Estimated by a model fitted to DFT

- fcc Ag(100) covered by rhombohedral Pd20Te7(01-12): ML-predicted r2SCAN+rVV10 work of separation W_sep 2.07 J/m^2
- orthorhombic BaCO3(001) covered by cubic LaRh2(111): ML-predicted r2SCAN+rVV10 (remark: this method failed a lab check: work of separation) work of separation W_sep 1.2 J/m^2
- P63/mmc V2AlC(0001) on Pnma Cd2GeAs4(001): ML-predicted r2SCAN+rVV10 (remark: this method failed a lab check: work of separation) work of separation W_sep 2.65 J/m^2
- cubic Cu3VS4(110) covered by cubic CsBr(110): ML-predicted r2SCAN+rVV10 work of separation W_sep 0.62 J/m^2
- monoclinic Nb2O5(100) covered by tetragonal Pd4Se(110): ML-predicted r2SCAN+rVV10 (remark: this method failed a lab check: work of separation) work of separation W_sep 1.26 J/m^2
- cubic SnF3(100) covered by orthorhombic OsP2(101): ML-predicted r2SCAN+rVV10 work of separation W_sep 0.72 J/m^2
- film of Ag(111) on antifluorite-structured Na2O(110): ML-predicted r2SCAN+rVV10 (remark: this method failed a lab check: a work of adhesion's change between two substrates) work of separation W_sep 0.83 J/m^2
- monoclinic In2Ge2O7(110) covered by orthorhombic CrB(021): ML-predicted r2SCAN+rVV10 (remark: this method failed a lab check: work of separation) work of separation W_sep 3.04 J/m^2
- orthorhombic SrSi6N8(100) covered by tetragonal PdHg(111): ML-predicted r2SCAN+rVV10 (remark: this method failed a lab check: work of separation) work of separation W_sep 1.59 J/m^2
- β-TeO3(01-12) covered by orthorhombic SrZrO3(001): ML-predicted r2SCAN+rVV10 work of separation W_sep 2.84 J/m^2
- tetragonal ZnF2(110) covered by tetragonal PdS(110): ML-predicted r2SCAN+rVV10 work of separation W_sep 0.29 J/m^2
- Pm-3m CsHgF3(110) on P42/mnm MgF2(110): ML-predicted r2SCAN+rVV10 work of separation W_sep 1.06 J/m^2
- tetragonal HfSiS(001) covered by orthorhombic CuTe(001): ML-predicted r2SCAN+rVV10 work of separation W_sep 0.32 J/m^2
- Pm-3m SmRh(111) on I4/mmm Pt2Si(100): ML-predicted r2SCAN+rVV10 work of separation W_sep 3.18 J/m^2
- fcc Au(110) covered by L12 NbIr3(110): ML-predicted r2SCAN+rVV10 work of separation W_sep 3.5 J/m^2
- Fd-3m ScNi2(111) on P4/mmm TiAl(110): ML-predicted r2SCAN+rVV10 work of separation W_sep 4.01 J/m^2
- P63/mmc Co(0001) on R3m KNO3(11-20): ML-predicted r2SCAN+rVV10 (remark: this method failed a lab check: work of separation) work of separation W_sep 0.72 J/m^2
- P-3m1 TiSe2(0001) on I41/amd WB(001): ML-predicted r2SCAN+rVV10 work of separation W_sep 1.02 J/m^2
- P6/mmm LaZn5(11-21) on Pm-3m NiAl(110): ML-predicted r2SCAN+rVV10 work of separation W_sep 2.41 J/m^2
- cubic C(110) covered by fluorite-type PrH2(111): ML-predicted r2SCAN+rVV10 (remark: this method failed a lab check: work of separation) work of separation W_sep 3.3 J/m^2
- bcc W(110) covered by tetragonal NbAs(103): ML-predicted r2SCAN+rVV10 work of separation W_sep 3.63 J/m^2
- cubic SrTiO3(100) covered by CsCl-type TlCl(100): ML-predicted r2SCAN+rVV10 work of separation W_sep 0.57 J/m^2
- hexagonal CdS(11-20) covered by B2 TiRe(100): ML-predicted r2SCAN+rVV10 (remark: this method failed a lab check: work of separation) work of separation W_sep 2.31 J/m^2
- cubic Rb2SnCl6(110) covered by C15 MgCu2(110): ML-predicted r2SCAN+rVV10 (remark: this method failed a lab check: work of separation) work of separation W_sep 1.12 J/m^2